Estimates, from a fitted model

# ML-estimated static dielectric constant; ML-estimated enthalpy of formation ΔH_f [eV/atom]; ML-estimated Debye characteristic temperature [K]
Ca2MgZnGe2O8 = 11.4 -2.59 382
CoMnO2 (Fm-3m, #225) = 16.7 -1.67 471
LaInS3 = 22.1 -1.60 277
Y3O4 = 12.3 -3.91 477
Sr2Be(BrO)2 = 8.6 -2.84 265
Bi0.45Y0.55VO4 = 23.2 -2.60 376
CaSiPbO5 = 20.9 -2.48 406
Sc2VTaO8 = 18.9 -3.27 468
Ca0.83MnO3Sr0.17 = 37.1 -2.58 621
Sr4NdB3O10 = 11.0 -3.23 404
Ba6In3Sb2N5 = 22.0 -0.70 208
Sr5Ta2.59Sb1.41O15 (P-3m1, #164) = 25.6 -3.04 408
La5Cu5.66Pb0.67S7O4 = 22.7 -1.97 299
Fe2MgS6Sn = 15.0 -0.76 302
S0.04Se0.96 = 11.2 0.03 149
PrTaO4 = 21.6 -3.52 404
AgGeN (R3m) = 11.6 0.19 293
Sr2Mg(ClO)2 = 10.7 -3.03 373
Na2PdBr4 = 6.2 -1.27 160
SnTiS4 (Pbcn) = 51 -0.95 288
FeGa2 = 54 -0.16 401
GdTiNbO6 = 31.4 -3.34 473
YICl2 = 6.4 -2.28 153
Ba2CdGe2O7 = 9.5 -2.42 327
Ge2F2O = 13.4 -1.84 234
SrHf0.42Ti0.58O3 = 73 -3.56 492
Cs2BrNO3 = 5.4 -1.28 142
I0.5Br1.5O3 = 7.6 -0.18 184
AuScO3 = 13.1 -2.01 381
SmGa3(BS3)4 = 10.6 -0.92 308
Lu0.8Er0.2VO4 = 10.8 -3.14 408